Estimates for ideal, clean interfaces

{"formula": "tetragonal MoO2(001) grown on triclinic Ca2V2O7(100)", "xc": "ML-r²SCAN+rVV10", "remark": "this method failed a lab check: work of separation", "work of separation [J/m²]": 1.59}
{"formula": "cubic TmAu(110) grown on tetragonal CuAl2(101)", "xc": "ML-r²SCAN+rVV10", "work of separation [J/m²]": 2.4}
{"formula": "CsCl-type TbMg(100) grown on cubic TbHg(100)", "xc": "ML-r²SCAN+rVV10", "work of separation [J/m²]": 3.15}
{"formula": "D0a Cu3Al(100) grown on rhombohedral MnTiO3(0001)", "xc": "ML-r²SCAN+rVV10", "remark": "this method failed a lab check: work of separation", "work of separation [J/m²]": 1.24}
{"formula": "face-centered cubic Pd(111) grown on B3 BeTe(100)", "xc": "ML-r²SCAN+rVV10", "remark": "this method failed a lab check: work of separation", "work of separation [J/m²]": 2.09}
{"formula": "rhombohedral Ti5Al2C3(0001) grown on tetragonal Sr2ZnN2(001)", "xc": "ML-r²SCAN+rVV10", "remark": "this method failed a lab check: work of separation", "work of separation [J/m²]": 2.26}
{"formula": "cubic LuMg(100) grown on cubic AgBr(100)", "xc": "ML-r²SCAN+rVV10", "remark": "this method failed a lab check: work of separation", "work of separation [J/m²]": 2.4}
{"formula": "hexagonal HfB2(10-11) grown on cubic Laves phase MgCu2(111)", "xc": "ML-r²SCAN+rVV10", "work of separation [J/m²]": 3.3}
{"formula": "hexagonal NiSb(10-10) grown on orthorhombic Sr2Ge(001)", "xc": "ML-r²SCAN+rVV10", "remark": "this method failed a lab check: work of separation", "work of separation [J/m²]": 1.47}
{"formula": "Sr(001) coating on zircon-type HfSiO4(101)", "xc": "ML-r²SCAN+rVV10", "remark": "this method failed a lab check: a work of adhesion's change between two substrates", "work of separation [J/m²]": 1.43}
{"formula": "hexagonal LiPd(0001) grown on wurtzite-derived Mg2PN3(100)", "xc": "ML-r²SCAN+rVV10", "remark": "this method failed a lab check: work of separation", "work of separation [J/m²]": 1.11}
{"formula": "cubic NbO(100) grown on cubic BaMoO3(111)", "xc": "ML-r²SCAN+rVV10", "work of separation [J/m²]": 2.68}
{"formula": "tetragonal WSi2(001) grown on orthorhombic TiSi(210)", "xc": "ML-r²SCAN+rVV10", "work of separation [J/m²]": 2.67}
{"formula": "cubic VN(100) grown on cubic TiPtSn(100)", "xc": "ML-r²SCAN+rVV10", "remark": "this method failed a lab check: work of separation", "work of separation [J/m²]": 1.41}
{"formula": "monoclinic MoTe2(001) grown on hexagonal Ru(0001)", "xc": "ML-r²SCAN+rVV10", "work of separation [J/m²]": 1.84}
{"formula": "cubic Mo3Ge(100) grown on face-centered cubic Al(100)", "xc": "ML-r²SCAN+rVV10", "work of separation [J/m²]": 3.82}
{"formula": "cubic HfRu(100) grown on hexagonal PtSb(10-11)", "xc": "ML-r²SCAN+rVV10", "work of separation [J/m²]": 4.29}
{"formula": "pyrite-type PdSb2(100) grown on tetragonal NaMgAs(001)", "xc": "ML-r²SCAN+rVV10", "remark": "this method failed a lab check: work of separation", "work of separation [J/m²]": 0.49}
{"formula": "cubic HfO2(111) grown on cubic KCl(110)", "xc": "ML-r²SCAN+rVV10", "work of separation [J/m²]": 0.48}
{"formula": "CuAu-type NbIr(101) grown on cubic KZnF3(100)", "xc": "ML-r²SCAN+rVV10", "remark": "this method failed a lab check: work of separation", "work of separation [J/m²]": 1.86}
{"formula": "R3m RbIO3(11-20) on Pnma YCrO3(100)", "xc": "ML-r²SCAN+rVV10", "work of separation [J/m²]": 1.03}
{"formula": "tetragonal CaHI(001) grown on rhombohedral CuAlO2(01-12)", "xc": "ML-r²SCAN+rVV10", "work of separation [J/m²]": 0.31}
{"formula": "rhombohedral KHoS2(10-14) grown on rhombohedral Bi2Te3(0001)", "xc": "ML-r²SCAN+rVV10", "work of separation [J/m²]": 0.31}
{"formula": "tetragonal Hf5Te4(110) grown on orthorhombic ScGe(010)", "xc": "ML-r²SCAN+rVV10", "work of separation [J/m²]": 1.26}
{"formula": "tetragonal Pt2Si(101) grown on face-centered cubic Pb(100)", "xc": "ML-r²SCAN+rVV10", "work of separation [J/m²]": 1.86}
{"formula": "tetragonal Mo3B2(201) grown on face-centered cubic Au(100)", "xc": "ML-r²SCAN+rVV10", "work of separation [J/m²]": 3.15}
{"formula": "Pm-3m PrCd(100) on Fm-3m Ni(100)", "xc": "ML-r²SCAN+rVV10", "work of separation [J/m²]": 3.56}
{"formula": "CuAu(101) coating on HfO2(110) (polar orthorhombic hafnia type)", "xc": "ML-r²SCAN+rVV10", "remark": "this method failed a lab check: a work of adhesion's change between two substrates", "work of separation [J/m²]": 1.24}
{"formula": "face-centered cubic Rh(110) grown on CaCu5-type ThIr5(10-10)", "xc": "ML-r²SCAN+rVV10", "work of separation [J/m²]": 4.4}
{"formula": "Cmcm CaAg(010) on P-3m1 Ti2O(01-11)", "xc": "ML-r²SCAN+rVV10", "work of separation [J/m²]": 1.46}
{"formula": "cubic Cu3Au(110) grown on CsCl-type VTc(111)", "xc": "ML-r²SCAN+rVV10", "work of separation [J/m²]": 4.19}
{"formula": "cubic TiIr3(100) grown on tetragonal Ta2Si(101)", "xc": "ML-r²SCAN+rVV10", "work of separation [J/m²]": 5.59}